Learned estimates of DFT results for materials that may not exist (not first-principles results)

We ran an ML model of a learned potential on non-crystalline Ga–Ge–Se (5 at.% Ga, 17 at.% Ge and 78 at.% Se) and found that its density (d) is 4.06 g cm⁻³. When amorphous As84Sr16 oxide is calculated with an ML model of a learned potential, the density (d) is 3.77 g cm⁻³. When non-crystalline silicon strontium aluminum magnesium oxide (Sr/(Si+Sr+Al+Mg) = 0.3, Al/(Si+Sr+Al+Mg) = 0.19, Mg/(Si+Sr+Al+Mg) = 0.08) is calculated with an ML model of a learned potential, the density (d) is 3.19 g cm⁻³. We ran an ML model of a learned potential on amorphous Si41Sr30Sc29 oxynitride with 29% N and found that its density (d) is 3.61 g cm⁻³. When non-crystalline silicon aluminum oxide (Al/(Si+Al) = 0.04) is calculated with an ML model of a learned potential, the density (d) is 2.18 g cm⁻³. We ran an ML model of a learned potential on amorphous As64Al33Ti3 oxide and found that its density (d) is 3.28 g cm⁻³. When non-crystalline tantalum aluminum yttrium oxide (Al/(Ta+Al+Y) = 0.24, Y/(Ta+Al+Y) = 0.18) is calculated with an ML model of a learned potential, the density (d) is 6.09 g cm⁻³. We ran an ML model of a learned potential on non-crystalline silicon strontium aluminum scandium oxide (Sr/(Si+Sr+Al+Sc) = 0.3, Al/(Si+Sr+Al+Sc) = 0.21, Sc/(Si+Sr+Al+Sc) = 0.07) and found that its density (d) is 3.23 g cm⁻³. When non-crystalline SiAlYON (30 at.% Si, 7.8 at.% Al, 1.2 at.% Y, 36.7 at.% O and 24.4 at.% N) is calculated with an ML model of a learned potential, the density (d) is 2.79 g cm⁻³. When non-crystalline lanthanum silicon titanium oxide (Si/(La+Si+Ti) = 0.29, Ti/(La+Si+Ti) = 0.11) is calculated with an ML model of a learned potential, the density (d) is 5.11 g cm⁻³. We ran an ML model of a learned potential on amorphous Sb24Si7S69 and found that its density (d) is 3.22 g cm⁻³. When non-crystalline yttrium silicon tantalum oxide (Si/(Y+Si+Ta) = 0.35, Ta/(Y+Si+Ta) = 0.29) is calculated with an ML model of a learned potential, the density (d) is 5.06 g cm⁻³. We ran an ML model of a learned potential on non-crystalline magnesium silicon titanium oxide (Si/(Mg+Si+Ti) = 0.41, Ti/(Mg+Si+Ti) = 0.11) and found that its density (d) is 2.78 g cm⁻³. When amorphous Si82La8Y8Sc2 oxide is calculated with an ML model of a learned potential, the density (d) is 2.75 g cm⁻³. When non-crystalline As–Se–S (8 at.% As, 22 at.% Se and 70 at.% S) is calculated with an ML model of a learned potential, the density (d) is 2.63 g cm⁻³. When non-crystalline magnesium silicon tantalum oxide (Si/(Mg+Si+Ta) = 0.35, Ta/(Mg+Si+Ta) = 0.05) is calculated with an ML model of a learned potential, the density (d) is 3.17 g cm⁻³. When amorphous Si78Ta15Al7 oxynitride with 22% N is calculated with an ML model of a learned potential, the density (d) is 3.31 g cm⁻³. We ran an ML model of a learned potential on non-crystalline SiSrON (30.7 at.% Si, 5.8 at.% Sr, 55.8 at.% O and 7.6 at.% N) and found that its density (d) is 2.73 g cm⁻³. We ran an ML model of a learned potential on non-crystalline Si–As–Te (9 at.% Si, 12 at.% As and 79 at.% Te) and found that its density (d) is 5.32 g cm⁻³. When non-crystalline Sb–Se (31 at.% Sb and 69 at.% Se) is calculated with an ML model of a learned potential, the density (d) is 5.13 g cm⁻³. When non-crystalline Te–Se (42 at.% Te and 58 at.% Se) is calculated with an ML model of a learned potential, the density (d) is 4.95 g cm⁻³. We ran an ML model of a learned potential on non-crystalline SiTiYON (17.2 at.% Si, 14.1 at.% Ti, 3.9 at.% Y, 57.7 at.% O and 7.1 at.% N) and found that its density (d) is 3.34 g cm⁻³. When non-crystalline aluminum silicon tantalum oxide (Al/(Al+Si+Ta) = 0.44, Ta/(Al+Si+Ta) = 0.11) is calculated with an ML model of a learned potential, the density (d) is 3.06 g cm⁻³. We ran an ML model of a learned potential on non-crystalline Ge–Te–S (82 at.% Ge, 6 at.% Te and 12 at.% S) and found that its density (d) is 4.70 g cm⁻³.